ML-HSE06 hybrid DFT gives the rubidium uranium vanadium oxide RbUVO6 in P2_1/c a predicted band gap including spin-orbit coupling of 3.65 eV. ML-r2SCAN meta-GGA predicts that the ytterbium protactinium oxide YbPaO4 in C2/c has an elastic stiffness constant C13 of 129 GPa. ML-r2SCAN meta-GGA predicts that AgTeF6 in Fm-3m has an absorptive part ε2 of the interband dielectric function averaged from 800 to 2500 nm of 2.1. ML-r2SCAN meta-GGA gives Al3Ag2Ga4 in C2/m a Young's modulus of 48.2 GPa. ML-HSE06 + SOC predicts that MgS0.1875Se0.8125/In0.5625Al0.4375P on In0.375Al0.625P(001) has a predicted Eg(In0.5625Al0.4375P) of 2.20 eV. ML-HSE06 hybrid DFT predicts that Cl2H9N3O5Si11 in P2_1/c has a predicted minimum direct band gap of 4.04 eV. ML-r2SCAN meta-GGA predicts that the calcium phosphide Ca3P4 in Fdd2 (for T = 300 K) has a lattice thermal conductivity κL for 100 nm grains of 2.40 W/m-K. ML-HSE06 hybrid DFT gives C6Cs2IrKN6 in P2_1/c an optical polarizability of 24.1 Å³ per formula unit. ML-r2SCAN meta-GGA gives the hafnium zirconium antimonide Hf2Zr3Sb3 in P6_3/mcm a figure of merit ρ0λ of 20.0 ×10⁻¹⁶ Ω m². ML-r²SCAN+rVV10 and r²SCAN predicts that Hg3MnSb8Te16 in Cc has a binding energy of the hole polaron of 7.7 meV. ML-r²SCAN+rVV10 predicts that the Mo2C (110) (ζ-Fe2N type)–Co (0001) interface (remark: this method failed a lab check) has an interfacial work of adhesion (bounded above by 2γ of the metal) of 4.04 J m⁻². ML-r2SCAN meta-GGA predicts that GeHf2Sb3 in P-4m2 has an interband ε2 at 0.75 eV of 23.5. ML-r2SCAN meta-GGA predicts that Ag2Mo3Ni2Pt3Y5 in P-62m has a figure of merit ρλ along the optimal transport axis of 16.6 ×10⁻¹⁶ Ω m². ML-r2SCAN meta-GGA predicts that Br4LaS4Sb3 in Pm has a volume of 28.6 Å^3/atom. ML-HSEsol predicts that Sc2MgZrO6 in R3 has a predicted minimum direct band gap of 6.38 eV. ML-r2SCAN meta-GGA gives the dysprosium aluminum oxide Dy3AlO6 in Cmc2_1 an optical polarizability of 14.6 Å³ per formula unit. ML-r2SCAN meta-GGA predicts that intermetallic Sr3Au2In4 in C2/m has a N(EF) including spin-orbit coupling of 0.472 per eV per atom. ML-r²SCAN+U gives Cs2UCl5 in Pnma an energy separation to the next conduction band of the same spin of 0.00 eV. ML-r2SCAN meta-GGA predicts that Sr2Mg3IrGe4 in P-4m2 has a bare conduction-electron plasma energy Ep of 4.41 eV. ML-r2SCAN meta-GGA predicts that the strontium palladium gold phosphide Sr2PdAu4P3 in P-4m2 has an interband ε2 at 3 eV of 11.4. ML-r²SCAN+rVV10 with HSE06 band edges predicts that I41/a CaMoO4(101) on P63mc CdSe(10-10) has a CBM of CaMoO4 relative to CdSe of 1.23 eV. ML-HSE06 hybrid DFT predicts that the lead manganese titanium oxide Pb4MnTiO8 in Cmmm has a sub-bandgap reflectance of 0.183. ML-r2SCAN meta-GGA gives the actinium hafnium thorium oxide Ac8Hf3ThO20 in P-1 (for T = 300 K) a frequency below which phonons contribute 90% of κL of 119 cm-1. ML-r²SCAN + SOC predicts that H6HfLi2O6 in P2_1/c has a conduction-band spin-splitting coefficient α of 0.0000 eV Å. ML-r2SCAN meta-GGA gives intermetallic TiPdReAl in F-43m a bulk modulus B of 218 GPa. ML-r2SCAN meta-GGA gives intermetallic SrBaNd2Co4 in Pm (remark: 4f moments left out) a site magnetic moment (max.) of 1.67 μB. ML-r2SCAN meta-GGA predicts that intermetallic Sc4TaAu3 in R-3m has a Debye temp. of 246 K. ML-r2SCAN meta-GGA gives C5Ge6In6La6Zr3 in Cmm2 a transverse contraction ratio of 0.237. ML-r2SCAN meta-GGA gives intermetallic Ti6MoIr4Au in Pm a transverse contraction ratio of 0.334. ML-r²SCAN+rVV10 shifted to the HSE06 gap gives the holmium zinc indium selenide HoZnInSe3 in Cmcm a refractive index at a wavelength of 589 nm of 3.11. ML-r²SCAN+rVV10 predicts that Ba3Ce2ThAs6 in C2/m has a formation energy with SOC of -1.53 eV/atom. ML-r2SCAN meta-GGA predicts that La2Ni4In3Te in P63/m has a total solar absorptance of an opaque surface of 45.0 %.